Learned estimates of DFT results (not simulated directly)

We ran ML-HSE06 + SOC on the junction between In0.5Ga0.5As and MgS0.9375Se0.0625 on InP(001) (remark: this method failed a lab check) and found that its VBM of In0.5Ga0.5As relative to MgS0.9375Se0.0625 is 2.15 eV. When the junction between Ge0.875Sn0.125 and Si0.1875Ge0.71875Sn0.09375 on Ge(110) is calculated with ML-HSE06 + SOC (remark: this method failed a lab check), the VBM of Ge0.875Sn0.125 relative to Si0.1875Ge0.71875Sn0.09375 is 0.24 eV. When the junction between Si0.75Ge0.25 and Si0.59375Ge0.40625 on Si0.34375Ge0.65625(001) is calculated with ML-HSE06 + SOC (remark: this method failed a lab check), the VBM of Si0.75Ge0.25 relative to Si0.59375Ge0.40625 is -0.08 eV. We ran ML-HSE06 + SOC on Cd0.4375Mg0.5625S0.5Se0.5/MgS0.8125Se0.1875 on In0.8125Ga0.1875P(110) (remark: this method failed a lab check) and found that its VBM of Cd0.4375Mg0.5625S0.5Se0.5 relative to MgS0.8125Se0.1875 is 0.52 eV. When CdSe/Zn0.75Mg0.25Se on Si0.5Ge0.5(001) is calculated with ML-HSE06 + SOC (remark: this method failed a lab check), the VBM of CdSe relative to Zn0.75Mg0.25Se is 0.39 eV. We ran ML-HSE06 + SOC on AlAs0.3125Sb0.6875/In0.4375Ga0.5625As0.9375Sb0.0625 on GaAs(110) (remark: this method failed a lab check) and found that its VBM of AlAs0.3125Sb0.6875 relative to In0.4375Ga0.5625As0.9375Sb0.0625 is 0.16 eV. When Zn0.1875Cd0.8125Se/Cd0.6875Mg0.3125Se on GaAs(001) is calculated with ML-HSE06 + SOC (remark: this method failed a lab check), the VBM of Zn0.1875Cd0.8125Se relative to Cd0.6875Mg0.3125Se is 0.22 eV. When the junction between Hg0.3125Zn0.625Cd0.0625S0.625Se0.375 and Al0.25Ga0.75As0.375P0.625 on Hg0.3125Zn0.6875S0.9375Se0.0625(110) is calculated with ML-HSE06 + SOC (remark: this method failed a lab check), the VBM of Hg0.3125Zn0.625Cd0.0625S0.625Se0.375 relative to Al0.25Ga0.75As0.375P0.625 is -0.50 eV. When the junction between In0.875Ga0.125As and GaP0.0625Sb0.9375 on GaAs(001) is calculated with ML-HSE06 + SOC (remark: this method failed a lab check), the VBM of In0.875Ga0.125As relative to GaP0.0625Sb0.9375 is -0.74 eV. When In0.9375Ga0.0625As/Hg0.375Mg0.625S0.8125Te0.1875 on Zn0.625Cd0.375Se(001) is calculated with ML-HSE06 + SOC (remark: this method failed a lab check), the VBM of In0.9375Ga0.0625As relative to Hg0.375Mg0.625S0.8125Te0.1875 is 1.07 eV. We ran ML-HSE06 + SOC on the junction between Si0.96875Sn0.03125 and Si0.875Ge0.09375Sn0.03125 on Si0.25Ge0.75(001) (remark: this method failed a lab check) and found that its VBM of Si0.96875Sn0.03125 relative to Si0.875Ge0.09375Sn0.03125 is -0.04 eV. We ran ML-HSE06 + SOC on the junction between Zn0.4375Cd0.5625Se and GaAs0.0625Sb0.9375 on InP(001) (remark: this method failed a lab check) and found that its VBM of Zn0.4375Cd0.5625Se relative to GaAs0.0625Sb0.9375 is -1.63 eV. When the junction between In0.75Al0.25P and In0.5625Ga0.4375As0.125P0.875 on InAs(110) is calculated with ML-HSE06 + SOC (remark: this method failed a lab check), the VBM of In0.75Al0.25P relative to In0.5625Ga0.4375As0.125P0.875 is -0.23 eV. We ran ML-HSE06 + SOC on the junction between Hg0.1875Cd0.8125S and In0.0625Al0.9375P0.125Sb0.875 on InAs(110) (remark: this method failed a lab check) and found that its VBM of Hg0.1875Cd0.8125S relative to In0.0625Al0.9375P0.125Sb0.875 is -1.36 eV. We ran ML-HSE06 + SOC on the junction between Zn0.4375Mg0.5625S0.875Se0.125 and AlAs on Ge(001) (remark: this method failed a lab check) and found that its VBM of Zn0.4375Mg0.5625S0.875Se0.125 relative to AlAs is -1.50 eV. When the junction between ZnS0.0625Se0.9375 and GaAs on AlP(001) is calculated with ML-HSE06 + SOC (remark: this method failed a lab check), the VBM of ZnS0.0625Se0.9375 relative to GaAs is -0.99 eV. We ran ML-HSE06 + SOC on the junction between AlAs0.875Sb0.125 and Hg0.625Zn0.1875Mg0.1875S on In0.875Al0.125As(001) (remark: this method failed a lab check) and found that its VBM of AlAs0.875Sb0.125 relative to Hg0.625Zn0.1875Mg0.1875S is 0.69 eV. We ran ML-HSE06 + SOC on the junction between In0.25Ga0.75As and AlP on GaP(001) (remark: this method failed a lab check) and found that its VBM of In0.25Ga0.75As relative to AlP is 1.44 eV. When the junction between GaAs0.0625Sb0.9375 and AlAs0.5625Sb0.4375 on GaAs(001) is calculated with ML-HSE06 + SOC (remark: this method failed a lab check), the VBM of GaAs0.0625Sb0.9375 relative to AlAs0.5625Sb0.4375 is 0.98 eV. When the junction between InAs0.625Sb0.375 and In0.9375Ga0.0625As on GaSb(001) is calculated with ML-HSE06 + SOC (remark: this method failed a lab check), the VBM of InAs0.625Sb0.375 relative to In0.9375Ga0.0625As is 0.39 eV. We ran ML-HSE06 + SOC on the junction between In0.125Al0.25Ga0.625Sb and GaSb on GaSb(001) (remark: this method failed a lab check) and found that its VBM of In0.125Al0.25Ga0.625Sb relative to GaSb is -0.06 eV. We ran ML-HSE06 + SOC on the junction between AlSb and Al0.8125Ga0.1875As0.1875Sb0.8125 on GaSb(001) (remark: this method failed a lab check) and found that its VBM of AlSb relative to Al0.8125Ga0.1875As0.1875Sb0.8125 is -0.01 eV. When the junction between Si0.28125Ge0.71875 and Si0.25Ge0.75 on Si0.75Ge0.25(001) is calculated with ML-HSE06 + SOC (remark: this method failed a lab check), the VBM of Si0.28125Ge0.71875 relative to Si0.25Ge0.75 is -0.03 eV. We ran ML-HSE06 + SOC on the junction between In0.4375Ga0.5625As and In0.5Al0.5As0.375P0.625 on In0.125Ga0.875As(001) (remark: this method failed a lab check) and found that its VBM of In0.4375Ga0.5625As relative to In0.5Al0.5As0.375P0.625 is 0.63 eV.